At the ML-r2SCAN+rVV10 shifted to the HSE06 gap level, C8H16SIN2 [C2221] shows a linear absorption coefficient (direct transitions, 589 nm) of 0 per μm.
At the ML-r2SCAN+rVV10 shifted to the HSE06 gap level, C₁₁H₁₁Ir₃O₂ [Cc] shows a linear absorption coefficient (direct transitions, 589 nm) of 0 per μm.
At the ML-r2SCAN shifted to the HSE06 gap+SOC level, In₂AlScSe₅ [P1̄] shows a linear absorption coefficient (direct transitions, 589 nm) of 6 per μm.
According to ML-r2SCAN+rVV10 shifted to the HSE06 gap, AuK₆H₃Cl₂ [C2/m] has a linear absorption coefficient (direct transitions, 589 nm) of 0 per μm.
At the ML-r2SCAN+U shifted to the HSE06 gap level, NiNa₄PoO₆ [P1̄] shows a linear absorption coefficient (direct transitions, 589 nm) of 0 per μm.
At the ML-r2SCAN+rVV10 shifted to the HSE06 gap level, C₅H₁₅GaO₆P₂ [P1̄] shows a linear absorption coefficient (direct transitions, 589 nm) of 0 per μm.
At the ML-r2SCAN+rVV10 shifted to the HSE06 gap level, Ag₂MoO₇Se [P2₁/c] shows a linear absorption coefficient (direct transitions, 589 nm) of 0 per μm.
At the ML-r2SCAN+rVV10 shifted to the HSE06 gap level, V₂Li₆SiTe₈S₂ [C2/m] shows a linear absorption coefficient (direct transitions, 589 nm) of 19 per μm.
According to ML-r2SCAN+U+rVV10 shifted to the HSE06 gap, Fe₂Rb₃I₉ [P3̄m1] has a linear absorption coefficient (direct transitions, 589 nm) of 15 per μm.
At the ML-r2SCAN+rVV10 shifted to the HSE06 gap level, BiF3 [P-31m] shows a linear absorption coefficient (direct transitions, 589 nm) of 0 per μm.
At the ML-r2SCAN+rVV10 shifted to the HSE06 gap level, TlOCl [Pmmn] shows a linear absorption coefficient (direct transitions, 589 nm) of 0 per μm.
At the ML-r2SCAN+rVV10 shifted to the HSE06 gap level, FrIn2AgS4 [Cmcm] shows a linear absorption coefficient (direct transitions, 589 nm) of 2 per μm.
At the ML-r2SCAN+rVV10 shifted to the HSE06 gap level, C₁₇H₁₄Br₂O₃ [P1̄] shows a linear absorption coefficient (direct transitions, 589 nm) of 0 per μm.
According to ML-r2SCAN shifted to the HSE06 gap, WNbBa₂N₅ [Cmc2₁] has a linear absorption coefficient (direct transitions, 589 nm) of 0 per μm.
According to ML-r2SCAN+rVV10 shifted to the HSE06 gap, BiSr₄LiTe₃ [P3̄m1] has a linear absorption coefficient (direct transitions, 589 nm) of 1 per μm.
At the ML-r2SCAN+rVV10 shifted to the HSE06 gap level, monoclinic TlS [C2/c] shows a linear absorption coefficient (direct transitions, 589 nm) of 7 per μm.
At the ML-r2SCAN shifted to the HSE06 gap level, TiSc₂Na₃S₆ [C2/m] shows a linear absorption coefficient (direct transitions, 589 nm) of 0 per μm.
At the ML-r2SCAN shifted to the HSE06 gap level, Ga2SeS2 [Cc] shows a linear absorption coefficient (direct transitions, 589 nm) of 0 per μm.
At the ML-r2SCAN shifted to the HSE06 gap level, Ba₂H₃Br [P3̄m1] shows a linear absorption coefficient (direct transitions, 589 nm) of 0 per μm.
At the ML-r2SCAN shifted to the HSE06 gap level, Zn₂SrTeO₆ [C2/c] shows a linear absorption coefficient (direct transitions, 589 nm) of 0 per μm.
According to ML-r2SCAN+rVV10 shifted to the HSE06 gap, CuScCaTeSe₂ [Cmcm] has a linear absorption coefficient (direct transitions, 589 nm) of 4 per μm.
At the ML-r2SCAN shifted to the HSE06 gap level, KGd(CO3)2 [P-1] shows a linear absorption coefficient (direct transitions, 589 nm) of 0 per μm.
At the ML-r2SCAN shifted to the HSE06 gap level, Ga2GeO5 [I41/amd] shows a linear absorption coefficient (direct transitions, 589 nm) of 0 per μm.
According to ML-r2SCAN+rVV10 shifted to the HSE06 gap, C₁₃H₁₃NO [P1̄] has a linear absorption coefficient (direct transitions, 589 nm) of 0 per μm.